{"compound": "P-3m1 PtSe2(0001) on Fm-3m RbH(100)", "method": "ML-r2SCAN+rVV10", "remark": "this method failed a lab check", "work of separation [J/m²]": 0.26}
{"compound": "Ba3Nb2O8(0001) (R-3m)/Ba3V2O8(0001) (R-3m)", "method": "ML-r2SCAN+rVV10", "remark": "this method failed a lab check", "work of separation [J/m²]": 1.44}
{"compound": "Ca3Ti2O7(100) (Cmc21)/LaMg(100) (Pm-3m)", "method": "ML-r2SCAN+rVV10", "remark": "this method failed a lab check", "work of separation [J/m²]": 2.03}
{"compound": "Au(111) (Fm-3m)/Ru2Si(100) (Pnma)", "method": "ML-r2SCAN+rVV10", "remark": "this method failed a lab check", "work of separation [J/m²]": 3.19}
{"compound": "TiN(100) (Fm-3m)/YAlO3(110) (Pnma)", "method": "ML-r2SCAN+rVV10", "remark": "this method failed a lab check", "work of separation [J/m²]": 1.30}
{"compound": "Sc2Te3(001) (Fddd)/PdCoO2(01-15) (R-3m)", "method": "ML-r2SCAN+rVV10", "remark": "this method failed a lab check", "work of separation [J/m²]": 1.65}
{"compound": "P63/mcm Zr5Si3(10-10) on Pnna GeAsSe(001)", "method": "ML-r2SCAN+rVV10", "remark": "this method failed a lab check", "work of separation [J/m²]": 2.64}
{"compound": "CdSe(110) (F-43m)/BaCu2O2(001) (I41/amd)", "method": "ML-r2SCAN+rVV10", "remark": "this method failed a lab check", "work of separation [J/m²]": 0.81}